Formula; Space group; Theory; Estimated band gap [eV]
Y5BiSe5; C2/m, No. 12; ML-DFT-HSE06; 0.0